Learned estimates of DFT results for real and hypothetical materials.

We ran ML-r2SCAN on the amorphous Al2O3/crystalline V3AlN4 interface, interfacial oxygen 2 nm⁻² (remark: a learned potential made the glass; this method failed a lab check) and found that its effective work function is 4.36 eV.
When the amorphous Al2O3/IrMg interface, interfacial oxygen 7 nm⁻² is calculated with ML-r2SCAN (remark: a learned potential made the glass; this method failed a lab check), the effective work function is 4.08 eV.